Machine-learning estimates for materials that may not exist:

1. BaI2 (space group Pnma): ML-r2SCAN+rVV10 cV(298 K) 0.187 kJ/(kg K)
2. Cu2ZnSiTeS3 (space group #8): ML-r2SCAN meta-GGA cV(298 K) 0.406 kJ/(kg K)
3. rubidium hexatitanate (Rb2Ti6O13) (space group #12): ML-r2SCAN meta-GGA cV(298 K) 0.600 kJ/(kg K)
4. KYTi2O6 (space group C2/c): ML-r2SCAN meta-GGA cV(298 K) 0.599 kJ/(kg K)
5. Ca3Ti6S3N8 (space group #194): ML-r2SCAN meta-GGA cV(298 K) 0.642 kJ/(kg K)
6. Dy3BeAsSe7 (space group R3c): ML-r2SCAN meta-GGA cV(298 K) 0.250 kJ/(kg K)
7. GaRu2Pb2F14 (space group C2/m): ML-r2SCAN meta-GGA cV(298 K) 0.416 kJ/(kg K)
8. intermetallic ScSn2 (space group #63): ML-r2SCAN meta-GGA cV(298 K) 0.255 kJ/(kg K)
9. Al5As2PS3 (space group #25): ML-r2SCAN meta-GGA cV(298 K) 0.560 kJ/(kg K)
10. ytterbium nickel silicide YbNi4Si2 (space group #136): ML-r2SCAN meta-GGA cV(298 K) 0.336 kJ/(kg K)
11. Zr(SeO4)2 (space group #62): ML-r2SCAN meta-GGA cV(298 K) 0.523 kJ/(kg K)
12. tin(IV) fluoride (SnF4) (space group #139): ML-r2SCAN meta-GGA cV(298 K) 0.531 kJ/(kg K)
13. calcium titanium hafnium oxide Ca2TiHf2O8 (space group #12): ML-r2SCAN meta-GGA cV(298 K) 0.406 kJ/(kg K)
14. Na2CuScF7 (space group Pnma): ML-r2SCAN meta-GGA cV(298 K) 0.823 kJ/(kg K)
15. barium magnesium protactinium oxide Ba3MgPa2O9 (space group #164): ML-r2SCAN meta-GGA cV(298 K) 0.304 kJ/(kg K)
16. Ag6SeI4 (space group #128): ML-r2SCAN+rVV10 cV(298 K) 0.218 kJ/(kg K)
17. KPd3O4 (space group Fm-3m): ML-r2SCAN meta-GGA cV(298 K) 0.371 kJ/(kg K)
18. rhodium vanadium arsenide RhV2As2 (space group #139): ML-r2SCAN meta-GGA cV(298 K) 0.324 kJ/(kg K)
19. MoPdO2 (space group P3): ML-r2SCAN+U cV(298 K) 0.338 kJ/(kg K)
20. Na3Mg2US6 (space group C2/m): ML-r2SCAN+rVV10 cV(298 K) 0.495 kJ/(kg K)
21. MgMnPF (space group P-1): ML-r2SCAN meta-GGA cV(298 K) 0.686 kJ/(kg K)
22. Cs3Hf7Mn7Tc7NO45 (space group #2): ML-r2SCAN meta-GGA cV(298 K) 0.377 kJ/(kg K)
23. magnesium calcium oxide MgCa2O6 (space group #89): ML-r2SCAN+U+rVV10 cV(298 K) 0.863 kJ/(kg K)
24. IO3 (space group C2/m): ML-r2SCAN+rVV10 cV(298 K) 0.434 kJ/(kg K)